Task: estimate the ML-r2SCAN+U result for Sn2MoSO4F2 (R-3m).
Answer: relative change in magnetic moment per unit volumetric strain, (dM/M)/(dV/V) 0.1

Q: What does ML-r2SCAN+U give for Mg₃MoO₆ (R-3, no. 148)?
A: The relative change in magnetic moment per unit volumetric strain, (dM/M)/(dV/V) is 0.2.

Task: estimate the ML-r2SCAN+U result for SrLaVO₄ (I4mm, no. 107).
Answer: relative change in magnetic moment per unit volumetric strain, (dM/M)/(dV/V) 0.3

Q: What does ML-r2SCAN+U give for SrYFeO₄ (R3m, no. 160)?
A: The relative change in magnetic moment per unit volumetric strain, (dM/M)/(dV/V) is 0.1.